amorphous B45C55 (density 2.563 g/cm³) was studied in ML-r2SCAN+rVV10 (remark: a learned potential made the glass), where its formation energy equals 0.4 eV/atom.
amorphous C-Si (25 at.% Si, balance C, density 2.062 g/cm³) was studied in ML-r2SCAN+rVV10 (remark: a learned potential made the glass), where its formation energy equals 0.6 eV/atom.
Within ML-r2SCAN+rVV10, amorphous Sb19Si13Te51S17 (remark: a learned potential made the glass) is found to have a formation energy of -0.1 eV/atom.
Within ML-r2SCAN+rVV10, amorphous Bi14C48H38 (density 2.226 g/cm³) (remark: a learned potential made the glass) is found to have a formation energy of 0.2 eV/atom.
amorphous Bi67Co33 oxide was studied in ML-r2SCAN+rVV10 (remark: a learned potential made the glass), where its formation energy equals -1.4 eV/atom.
Within ML-r2SCAN+rVV10, amorphous Ga0.32Sn0.29Zr0.28In0.11O1.785 (remark: a learned potential made the glass) is found to have a formation energy of -2.4 eV/atom.
amorphous Nb0.91Ta0.09O2.5 was studied in ML-r2SCAN+rVV10 (remark: a learned potential made the glass), where its formation energy equals -2.9 eV/atom.
amorphous Mo48N15Si37 (density 3.053 g/cm³) was studied in ML-r2SCAN+rVV10 (remark: a learned potential made the glass), where its formation energy equals 0.0 eV/atom.